ML-r2SCAN+rVV10 gives a neutral vacant tellurium site in Sb$_2$TeO$_2$ (R3m, rhombohedral) (Te-rich chemical potentials) a formation energy of 1.2 eV.
ML-r2SCAN+U predicts that the (211) surface of CaCu$_2$O$_4$ (calcium copper oxide) (I4$_1$/a, tetragonal) has an ionization potential of 5.4 eV.
ML-r2SCAN+rVV10 with HSE06 band edges predicts that an InSb(110) (F$\bar{4}$3m)/RuAs$_2$(010) (Pnnm) stack, fit 3 has a valence offset (film less substrate) of 0.7 eV.
ML-r2SCAN+rVV10 with HSE06 band edges gives an InP(100) (F$\bar{4}$3m)/BaSnO$_3$(100) (Pm$\bar{3}$m) stack a valence offset (film less substrate) of 1.8 eV.
ML-DFT (r2SCAN) predicts that intermetallic Li$_2$AgPb (F$\bar{4}$3m, cubic) has a bulk modulus of 45 GPa.
ML-DFT (r2SCAN) gives Cr$_7$Ge (chromium germanide) (P4/nmm, tetragonal) a bulk modulus of 98 GPa.
ML-r2SCAN with hybrid band edges gives a-Zr$_{0.8}$Sr$_{0.2}$O$_{1.8}$/Ga$_2$AsP (remark: a learned potential made the glass; this method failed a lab check) an electron barrier of 1.3 eV.
ML-DFT (r2SCAN) gives Ru solute in Ta at 600 K a free energy of segregation to grain boundaries of -0.4 eV.